All values below are estimates from a machine-learned model of what the named method would give, not calculations or measurements. Some random noise has been added.

For a defect pair of a Ru interstitial defect and an In dopant on a Ge site in zinc-blende SiGe (alloy in an ordered configuration), we find the ML-predicted HSE Eb (neutral defects, energy cost of separating the pair) to be 1.3 eV.
Next is a single B atom replacing Si at an interface site in the ErAu/Si(111) stack (remark: an idealized interface), where ML-predicted r²SCAN puts the energy of segregation (dopant at the optimal interface site minus dopant in the semiconductor) at about -0.7 eV.
The short answer is that the ML-predicted HSE complex binding energy for neutral pair from neutral constituents (energy released on pairing) for C on Si's site next to interstitial Zr in diamond cubic Si (Fd-3m) is 0.2 eV.
The ML-predicted HSE result for the association energy for neutral pair from neutral constituents (positive = bound) of the Nb-O pair (Nb_{i}–O_{i}) in zinc-blende SiGe (compositionally ordered alloy) is about 0.6 eV.
If ML-predicted HSE is used for interstitial C next to interstitial Ta in diamond-cubic Ge (Fd-3m), the resulting association energy (positive means attraction) for neutral defects is 1.8 eV.
For the Pt₃Sn(111)/V-terminated VB₂(0001) (aluminium diboride type) boundary decorated with O at 0.81 monolayer coverage (remark: this method has passed no lab check, and failed one on pairs that react), ML-predicted r2SCAN+rVV10 gives the impurity-modified work of separation as about 1.00 J/m^2.
According to ML-predicted HSE, the binding energy (positive if they attract) (between neutral defects) for a substitutional Nb atom paired with interstitial Cl (Nb<sub>Si</sub>–Cl<sub>i</sub>) in Si-I equals about 2.7 eV.
At the ML-predicted r²SCAN level, the minimum segregation energy (interface minus semiconductor interior, at the most favourable site) for a substitutional Te atom placed at the RhSi-on-SiGe(110) interface (remark: an idealized interface) is -2.2 eV.
The table lists the ML-predicted r²SCAN relaxed separation work for the Ag(111)/SiO₂(101) (α-cristobalite structure) stack with an amount of B equivalent to 1/3 ML between the layers (remark: not checked against measurements) as 0.06 J/m^2.
